# Output of a DFT surrogate for materials that may not exist

Compound, Functional, Interface energy [J/m²]
ZrB2 on AlN(10-10), ML-r2SCAN, 3.0
"EuSi2 on Si(111), with segregated Er", ML-r2SCAN, 0.1
FeGe/ZnO(000-1) metal-semiconductor junction, ML-r2SCAN, 1.5
RhBi/Si(111) metal-semiconductor junction, ML-r2SCAN, -0.8
TiCu2Al on CdZnTe2(001), ML-r2SCAN, 0.9
HfNi2Ga/ZnSe(001) metal-semiconductor junction, ML-r2SCAN, 0.3
Nb3Rh/β-Ga2O3(-201) metal-semiconductor junction, ML-r2SCAN, -0.8
Yb3Ge5/N-terminated diamond(110) metal-semiconductor junction, ML-r2SCAN, 5.1
LuSi/AlGaSb2(110) metal-semiconductor junction, ML-r2SCAN, 0.5
V3Si/4H-SiC(000-1) metal-semiconductor junction, ML-r2SCAN, 2.0
LaPt2/GaAs(110) metal-semiconductor junction, ML-r2SCAN, 0.3
Pd2B/diamond(110) metal-semiconductor junction, ML-r2SCAN, 4.2